compound; space group; system; theory; result
Tl2ReCl5F; Cm; -; ML-r2SCAN+rVV10; magnetic moment per atom 0.000 μB per atom
Br₅CsLiSc; C2/c; -; ML-DFT-r2SCAN; r²SCAN bandgap excluding SOC 3.35 eV
Cs3Sc4AgTe7S9; Cmce; -; ML-r2SCAN+SOC; r2SCAN+SOC band gap 0.79 eV
FeGeIrSn; F4̄3m; -; ML-DFT-r2SCAN; imaginary part of the interband dielectric function at 0.75 eV 39.0
La₆Ni₄Pd₃Pt₂; I4̄m2; -; ML-DFT-r2SCAN; solar absorptance of an opaque sample 44.7 %
CuLiO₂Sr; P1̄; (211̄) slab; ML-DFT-r2SCAN; filled surface-state level above Ev 0.284 eV
Pt2O2(TeO3); Aem2; -; ML-r2SCAN and r2SCAN+rVV10; linear birefringence 0.522
Bi₂FeHf₂Zn; I4̄2d; -; ML-DFT-r2SCAN; maximum longitudinal piezoelectric strain coefficient 9.0 pC/N